formula, space group, case, theory, remark, result
LaGa2/AlGaN2(10-10) interface, -, -, ML-r2SCAN with HSE06 band edges, this method failed a lab check, electron Schottky barrier 1.80 eV
Li2HMoO4·H2O, P-1, -, ML-HSE06, -, optical permittivity ε_opt 2.83
C5H9O2N, No. 14, "C-site Al (AlC), in the growth that favours it most", ML-r2SCAN with HSE06 band edges, further charges may be stable, E_form (EF at midgap) 4.40 eV
Li2Zn6Cu9Au, No. 147, -, ML-r2SCAN, -, formation enthalpy -0.10 eV per atom
LiLuMo2O8, No. 15, at 300 K, ML-r2SCAN, -, lattice contribution to thermal conductivity in the isotopically pure limit 2.28 W/(m·K)
"I-42d CuAlS2(110) on Fm-3m Mg2Sn(110), fit 2", -, -, ML-r2SCAN+rVV10 with HSE06 band edges, -, VBO (CuAlS2 − Mg2Sn) -1.64 eV
Sr11Ga6As2S17, P1, (1-10) surface, ML-r2SCAN, -, ionisation energy 4.45 eV
Ba5Sr2Mg, No. 26, -, ML-r2SCAN, -, shear modulus μ 5.4 GPa
(10-1)-oriented cadmium aluminate surface, No. 11, -, ML-RPBE, -, RPBE adsorption energy of H 0.41 eV
amorphous Lu/Si-doped Al2O3 (7 cation % Lu and 4 cation % Si), -, -, ML-r2SCAN, a learned potential made the glass, low-frequency dielectric constant 8.8
Ba3CaHf4O12, No. 107, -, ML-r2SCAN, -, formation enthalpy -3.64 eV per atom
Ca7In2Ga4Ag, No. 89, -, ML-r2SCAN, -, shear modulus μ 24.7 GPa